At the ML-DFT (r2SCAN) level, MnNi2Pt3 (Cmmm) shows a plasma frequency of 5.04 eV.
According to ML-DFT (r2SCAN), a (101) slab of tetragonal CuCd$_2$AlS$_4$ (I$\bar{4}$2m) (from the bulk band edges) has an ionization energy of 5.54 eV.
According to ML-HSEsol, cubic Ag$_3$Cd$_3$Ti$_2$As$_6$ (I$\bar{4}$3m) has an estimated band gap E$_g$ of 0.00 eV.
According to ML-r²SCAN with HSE06 band edges, the Zr$_2$Cu/AlN (0001) contact (remark: this method failed a lab check) has an electron Schottky barrier of 2.87 eV.
At the ML-r²SCAN+U and HSE06 level, trigonal Hf$_3$Mg$_3$GaBiSe$_{12}$ (P31c) shows an ε$_{inf}$ of 7.49.
According to ML-DFT (r2SCAN), trigonal ScTa$_9$Pd$_6$Rh$_3$ (P3$_1$12) has a shear modulus of elasticity of 69 GPa.
At the ML-r²SCAN+rVV10 level, Y$_3$TaO$_7$ (010) (C222$_1$) with a MgSe (100) (Fm$\bar{3}$m) overlayer, fit 2 (remark: this method failed a lab check) shows an ideal work of separation of 0.81 J/m2.
According to an ML model of a dielectric-dependent hybrid with spin–orbit coupling, LaAl0.5Sc0.5O3/SrHf0.75Sn0.25O3 on KNbO3(001) (remark: this method failed a lab check) has an E$_c$(SrHf$_{0.75}$Sn$_{0.25}$O$_3$) - E$_c$(LaAl$_{0.5}$Sc$_{0.5}$O$_3$) of -0.11 eV.
At the ML model of a dielectric-dependent hybrid with spin–orbit coupling level, the LaAl$_{0.75}$Sc$_{0.25}$O$_3$/BiGa$_{0.25}$Sc$_{0.75}$O$_3$ interface, strained to SrGeO$_3$ (001) (remark: this method failed a lab check) shows an E$_v$(LaAl$_{0.75}$Sc$_{0.25}$O$_3$) - E$_v$(BiGa$_{0.25}$Sc$_{0.75}$O$_3$) of -1.14 eV.
At the ML-r²SCAN+rVV10 with HSE06 band edges level, Os(0001) on BaO(001) (rock salt structure) shows an electron Schottky barrier of 1.96 eV.
At the ML-hybrid DFT (HSE06) level, hexagonal K$_4$AcLa$_3$H$_{32}$N$_{16}$ (P6$_3$mc) shows an estimated band gap E$_g$ of 4.35 eV.
At the ML-DFT (r2SCAN) level, hexagonal Ti$_6$PtBi$_2$ (P$\bar{6}$2m) shows an E$_{form}$ of -0.38 eV/atom.
At the ML-DFT-PBEsol level, V12ReOs (Pmc21) shows an E$_{form}$ of -0.19 eV/atom.
According to an ML model of a learned potential, amorphous Ge$_{25}$Se$_{22}$Te$_{53}$ has a mass per unit volume of 4.95 g/cc.
According to ML-DFT (r2SCAN), Mg and Si on each other's sites in MgSiO3 (P21/c) (charge: 0) has a swap energy ΔE$_{swap}$ for two nearby atoms of 3.13 eV.
According to ML-DFT (r2SCAN), Zr3Cu on amorphous Al2O3 (remark: a learned potential made the glass) has an unrelaxed work of separation of 3.35 J/m2.
According to ML-DFT (r2SCAN), a (061) slab of orthorhombic BaNiSb$_2$ (Cmcm) has a surface energy γ of 0.58 J/m2.
At the ML-DFT (r2SCAN) level, orthorhombic Si$_2$BAsO$_8$ (C222$_1$) shows an estimated band gap E$_g$ of 5.09 eV.
At the ML model of a learned potential level, amorphous Sr33Ti25Si22Ta20 oxide shows a mass per unit volume of 4.71 g/cc.
According to ML-hybrid DFT (HSE06), monoclinic NbVTe$_4$ (P2/m) has an estimated band gap E$_g$ of 0.00 eV.
According to ML-DFT (r2SCAN), ScTa2N3 (R-3m) has a plasma frequency of 4.02 eV.
According to ML-DFT (r2SCAN), monoclinic BeB$_2$O$_4$ (P2$_1$/m) (remark: without LO-TO splitting) has an ω$_{max}$(Γ) of 1188 1/cm.
At the ML-r²SCAN+rVV10 level, monoclinic InGa$_3$O$_4$ (C2) shows an estimated band gap E$_g$ of 0.99 eV.
At the ML-r²SCAN+rVV10 level, SnCO2F4 (P-1) shows an estimated band gap E$_g$ of 4.41 eV.
According to ML-r²SCAN+rVV10 with HSE06 band edges, F on S's site in GaS (P63/mmc) (remark: further charges may be stable) has a (0/-) thermodynamic transition level above the valence band edge of 1.35 eV.
At the ML-DFT (r2SCAN) level, tetragonal Ba$_2$Ag$_3$ZnAl$_4$ (P$\bar{4}$m2) shows an estimated band gap E$_g$ of 0.00 eV.
According to ML-DFT (r2SCAN), orthorhombic Fe$_{13}$Cr$_3$ (Amm2) has an estimated band gap E$_g$ of 0.00 eV.
According to ML-r²SCAN+rVV10 with HSE06 band edges, the IrO$_2$ (110)–monolayer h-BN interface (remark: this method failed a lab check) has an electron Schottky barrier of 3.95 eV.
According to ML-r²SCAN on a learned potential's paths, indium vacancy (V$_{In}$) diffusion in cubic In$_4$C$_3$ (I$\bar{4}$3d) (ion charge: 2, path: the easiest) has an activation energy for migration of 0.65 eV.
At the ML-DFT (r2SCAN) level, monoclinic NiIn$_4$C$_2$ (Pm) shows an estimated band gap E$_g$ of 0.00 eV.
According to ML-r²SCAN with HSE06's shift, amorphous S$_{33}$Sn$_{55}$Te$_{12}$ (remark: a learned potential made the glass; this method failed a lab check) has an estimated Tauc gap energy E$_T$ of 0.47 eV.
At the ML-DFT (r2SCAN) level, a (121) slab of tetragonal Cu$_4$Be (I4/m) shows a surface energy γ of 1.65 J/m2.